Estimates from a network trained on simulations for possibly hypothetical materials (not calculations):

[ML-DFT (r2SCAN)] AuNbLaCl2O4 (C2): inverse volume compressibility = 56 GPa
[ML-DFT (r2SCAN)] GaCoYTi (F-43m): inverse volume compressibility = 97 GPa